Surrogate-model predictions

compound & theory & remark & work of separation [J/m²] \\
\hline
cubic PbSe (111)/MoSi2-type OsAl2 (101) interface & ML-r2SCAN+rVV10 & - & 1.81 \\
orthorhombic V3B4 (110)/tetragonal Ba3In2O6 (001) interface & ML-r2SCAN+rVV10 & this method failed a lab check: work of separation & 1.78 \\
cubic LaPb3 (111)/tetragonal Pd4S (001) interface & ML-r2SCAN+rVV10 & - & 2.77 \\
D0a Cu3Al (001)/orthorhombic CuSe2 (001) interface & ML-r2SCAN+rVV10 & - & 1.82 \\
cubic LaCd (110)/full-Heusler Co2FeAl (110) interface & ML-r2SCAN+rVV10 & - & 3.11 \\
cubic LaZn (100)/orthorhombic Ag3Sn (001) interface & ML-r2SCAN+rVV10 & - & 2.06 \\
K (110) deposited on Nb-terminated 211 MAX-structured Nb2AlC (0001) & ML-r2SCAN+rVV10 & this method has passed no lab check, and failed one on pairs that react & 1.01 \\
tetragonal LiOH (001)/tetragonal CuGaS2 (101) interface & ML-r2SCAN+rVV10 & - & 0.2 \\
B32 LiGa (111)/cubic SrPd2 (100) interface & ML-r2SCAN+rVV10 & - & 1.87 \\
Pm-3m Ti3AlC(100) on Fd-3m CoAl2O4(100) & ML-r2SCAN+rVV10 & this method failed a lab check: work of separation & 3.24 \\
R-3c Al2O3(11-23) on R-3m BaGeF6(10-10) & ML-r2SCAN+rVV10 & - & 0.77 \\
P4/mmm PdHg(110) on Fm-3m K2Te(111) & ML-r2SCAN+rVV10 & this method failed a lab check: work of separation & 0.4 \\
hexagonal TaSi2 (0001)/tetragonal Cu2CdSnS4 (001) interface & ML-r2SCAN+rVV10 & this method failed a lab check: work of separation & 1.69 \\
Fm-3m ThP(100) on P63/mmc Zn(0001) & ML-r2SCAN+rVV10 & - & 1.37 \\
orthorhombic Cr3C2 (101)/rhombohedral CuAlO2 (11-20) interface & ML-r2SCAN+rVV10 & this method failed a lab check: work of separation & 1.88 \\
tetragonal AlInP2 (100) [zincblende (110)]/cubic Co3O4 (111) interface & ML-r2SCAN+rVV10 & - & 2.16 \\
orthorhombic YSi (111)/hexagonal Pt2Si3 (0001) interface & ML-r2SCAN+rVV10 & - & 2.62 \\
tetragonal CdSiAs2 (110)/tetragonal KN3 (112) interface & ML-r2SCAN+rVV10 & - & 0.36 \\
face-centered cubic Pt (100)/orthorhombic BaZnOS (010) interface & ML-r2SCAN+rVV10 & this method failed a lab check: work of separation & 1.78 \\
foordite SnNb2O6 (100)/hexagonal Al5C3N (0001) interface & ML-r2SCAN+rVV10 & - & 0.39 \\
orthorhombic Ni2Si (100)/zinc-blende BN (110) interface & ML-r2SCAN+rVV10 & this method failed a lab check: work of separation & 1.88 \\
hexagonal TaS2 (0001)/tetragonal GeO2 (100) interface & ML-r2SCAN+rVV10 & this method failed a lab check: work of separation & 0.27 \\
cubic TiRu (110)/orthorhombic Ca2Ge (100) interface & ML-r2SCAN+rVV10 & this method failed a lab check: work of separation & 1.76 \\
orthorhombic PtGe (101)/orthorhombic BaZnF4 (110) interface & ML-r2SCAN+rVV10 & this method failed a lab check: work of separation & 0.5 \\